Values estimated by a neural network for materials that may not exist (not simulated directly)

| compound | symmetry | theory | result |
|---|---|---|---|
| LaSc5Al3Ni2Ag | Pmmm | ML-DFT-r2SCAN | bulk resistivity at room temperature 61 uOhm cm |
| P-3m1 SrMg2Sb2(0001)/R-3m Cs2O(0001) heterointerface | - | ML-r2SCAN+rVV10 with HSE06 band edges | ΔEv (SrMg2Sb2 relative to Cs2O) -0.66 eV |